Approximate values: calculated results with some random noise added.

Applied to carbon on the nitrogen site complexed with hydrogen at an interstitial site (C_N–H_i) in zinc-blende BN, approximate HSE06 gives the association energy (positive if bound) for neutral pair from neutral constituents as about 4.70 eV.
Checked the approximate HSE06 metastable (−/2−) level's depth below the conduction band minimum for interstitial oxygen complexed with interstitial oxygen (O_i–O_i) in polar orthorhombic HfO2 (Pca2_1) and got about 4.73 eV.
The short answer is that the approximate HSE06 (+/0) level's depth below the conduction band minimum for boron on the silicon site (B_Si) in HfSiO4 (I4_1/amd) is 6.46 eV.
Method: approximate r2SCAN; property: ΔG_seg (bulk → GB); structure: aluminum containing dissolved tellurium at 450 kelvin; value: about -1.12 eV.
For the Ca5Sb3/GaN(000-1) metal-semiconductor junction (remark: this method failed its lab check), we find the approximate r2SCAN with HSE06 band edges Schottky barrier height for electrons to be 0.44 eV.
At the approximate r2SCAN+rVV10 with HSE06 band edges level, the barrier height for electrons going from CdS to InSe for R3m InSe(0001) on P63mc CdS(10-10) is -1.1 eV.
With the approximate HSE06 with spin–orbit coupling functional, the segregation energy with respect to a bulk site for As replacing Ge at site 5 of an amorphous Ti0.33(Si,Ge)0.67 film in contact with Si0.5Ge0.5 (sample 2, coordination: 5 Ti, 1 Ge, 1 Si) works out to about -1.14 eV.
The relative energy of the most stable configuration found at 4.6 Å separation (q = -1, closest pair set to zero) for nitrogen on the oxygen site complexed with titanium on the hafnium site (N_O–Ti_Hf) in baddeleyite-type HfO2, according to approximate r2SCAN, is 0.0 eV.
We report the approximate r2SCAN+rVV10 with HSE06 band edges Schottky barrier height for holes for Fm-3m TiC(100) on P63mc CdS(10-10) (remark: this method failed a lab check: a barrier's change between two metals on one substrate) as about 1.20 eV.
The approximate HSE06 data give the association energy (positive if bound) for Fermi level at the host's own trapped hole's level for gallium on the zirconium site complexed with silicon on the zirconium site (Ga_Zr–Si_Zr) in monoclinic ZrO2 (P2_1/c) (remark: the host may rearrange around Ga_Zr–Si_Zr(+2); the host may rearrange around Ga_Zr(+2)) as about 0.67 eV.
Q: What is the approximate r2SCAN+rVV10 work of separation for a cubic ErSb(100)/orthorhombic Mg2SiO4(100) junction (remark: this method failed a lab check: work of separation)? A: about 1.3 J/m².
Evaluating the barrier height for electrons going from InAs to InP for the InAs/InP heterojunction (substrate: InAs0.5625P0.4375(110)) with approximate HSE06 with spin–orbit coupling gives 0.3 eV.
Approximate HSE06 predicts the association energy (positive if bound) for Zr_In⁺ + O_i⁰ → (Zr_In–O_i)⁺ for zirconium on the indium site complexed with interstitial oxygen (Zr_In–O_i) in bixbyite In2O3 (Ia-3) to be 0.67 eV.
The interface segregation energy E_seg with respect to bulk Si for O as an interstitial at the interface of Si0.75Ge0.25 on Si(001) (1.69×10¹⁴ per cm²) (remark: the alloy is an ordered stand-in; a nearly equal site gives another shift), according to approximate HSE06, is about -0.1 eV.
Checked the approximate r2SCAN+rVV10 with HSE06 band edges barrier height for holes going from PtSe2 to MoTeSe for a bilayer with MoTeSe on top of PtSe2 (remark: this method failed a lab check: barrier for holes) and got about -0.24 eV.
The short answer is that the approximate HSE06 association energy (positive if bound) for neutral pair from neutral constituents for tin on the indium site complexed with an oxygen monovacancy (Sn_In–V_O) in InGaZnO4 (P2/m, an ordered alloy) is 0.3 eV.
[approximate HSE06 with spin–orbit coupling] The barrier height for electrons going from InAs0.6875Sb0.3125 to In0.0625Al0.9375Sb for the InAs0.6875Sb0.3125/In0.0625Al0.9375Sb heterojunction (substrate: GaSb(001)) (remark: a layer has next to no gap) is about 1.16 eV.
